Compound  Symmetry  Theory  Remark  Result
Hf deposited on O-terminated diamond(100)  -  ML-r2SCAN with HSE06 band edges  this method failed a lab check  electron barrier height 3.0 eV
non-crystalline B$_{11}$C$_{12}$Hf$_{58}$N$_{19}$ (2.835 g/cc)  -  ML-DFT (r2SCAN)  a learned potential made the glass  static dielectric constant ε$_{0}$ 17
amorphous Hg$_{0.8}$Ta$_{0.2}$O$_{1.3}$ on GaN  -  ML-r2SCAN with hybrid band edges  a learned potential made the glass; this method failed a lab check  conduction band discontinuity (Hg$_{0.8}$Ta$_{0.2}$O$_{1.3}$ relative to GaN) -0.5 eV
amorphous Nb66Ba34 oxide  -  ML-r2SCAN+rVV10  a learned potential made the glass  mass density (ρ) 4.8 g cm⁻³
Nb$_{3}$Mo$_{3}$W$_{10}$C$_{8}$  I$\bar{4}$  ML-DFT (r2SCAN)  -  incompressibility 328 GPa
film of cubic GeTe(110) on YPt$_{2}$(110)  -  ML-r2SCAN+rVV10  this method failed a lab check  work of separation W$_{sep}$ 2.2 J/m²
non-crystalline As$_{0.5}$Ge$_{0.25}$Se$_{0.25}$  -  ML-r2SCAN+rVV10  a learned potential made the glass  E 31 GPa
SnO(001)/KZnF$_{3}$(100)  -  ML-r2SCAN+rVV10 with HSE06 band edges  -  valence band lineup (SnO measured from KZnF$_{3}$) 3.2 eV
MgNb2S4  P2/c  ML-r2SCAN+rVV10  -  E$_{f}$ -1.4 eV atom⁻¹
non-crystalline Ga$_{13}$S$_{8}$Sb$_{44}$Se$_{35}$  -  ML-r2SCAN+D3  a learned potential made the glass  estimated E$_{g}$ excluding tail states 1.2 eV
SrSn0.25Ti0.75O3/SrSnO3 on LaGaO3(001)  -  an ML model of a dielectric-dependent hybrid+SOC  this method failed a lab check  conduction band lineup (SrSnO$_{3}$ measured from SrSn$_{0.25}$Ti$_{0.75}$O$_{3}$) 0.2 eV
PtGa$_{2}$ deposited on InP(100)  -  ML-DFT (r2SCAN)  -  interface energy 0.8 J/m²